A fitted model's guesses for real and hypothetical materials (not simulated directly)

crystal & space group & case & functional & remark & result \\
\hline
orthorhombic Mg2NbCo18Cu2Pt & Pmmm, #47 & - & ML-r²SCAN & - & formation enthalpy 0.03 eV atom⁻¹ \\
B6P(01-12)/Ti2AlC(0001) junction & - & - & ML-r2SCAN+rVV10 & this method failed a lab check & W_sep 5.04 J m⁻² \\
hexagonal Fe3InNi2(10-12) surface & P6/mmm, #191 & - & ML-r²SCAN & - & surface energy per unit area 1.80 J m⁻² \\
monoclinic MnFe6Ni5Ge2(110) surface & P2/m, #10 & - & an ML model of the study of adsorption in HSE06 (starting from r2SCAN's structures) & - & H adsorption energy (HSE06) -0.80 eV \\
amorphous 40.8Ta2O5-38ZrO2-21.1HfO2 (mol%) & - & - & ML-r2SCAN with HSE06's shift & a learned potential made the glass; this method failed a lab check & estimated band gap energy by the Tauc method 4.77 eV \\
amorphous Ge58Zr35Ba7 oxide & - & - & ML-r2SCAN+rVV10 & a learned potential made the glass & Young modulus 78 GPa \\
Ti3MnAl2 & P-31m & (10-13) surface & ML-RPBE & - & RPBE E_ad(OH) -1.92 eV \\
monoclinic SrMo2TeO9 & P21, #4 & - & ML-HSE & - & optical dielectric constant 4.05 \\
monoclinic Sr3NiCu3 & C2/m, #12 & - & ML-r²SCAN & - & formation enthalpy 0.00 eV atom⁻¹ \\
YRh/AlGaN2(10-10) Schottky contact & - & - & ML-r²SCAN & - & interface energy per unit area 0.15 J m⁻² \\
orthorhombic MgCoNi(001) surface & Amm2, #38 & - & ML-r²SCAN & - & surface energy per unit area 1.76 J m⁻² \\
LaMg11Ag & C2/m & (001) surface & ML-r²SCAN & - & surface energy per unit area 0.88 J m⁻² \\